Output of a DFT surrogate for real and hypothetical materials (not first-principles results).

ML-r²SCAN run on La2Mg4Al7Pd3 in Pmc21 finished: real permittivity ε′ at 633 nm = -5.7
ML-r2SCAN+U and HSE06 run on P2O3 in No. 15 finished: index of refraction (n) = 1.76
ML-r²SCAN run on Ti6Nb5Si3C4 in R3m finished: D(E_F) with spin-orbit interaction = 0.438 per eV per atom
ML-r²SCAN run on Ca3Ru3GeAs8 in No. 221 finished: elastic modulus = 120 GPa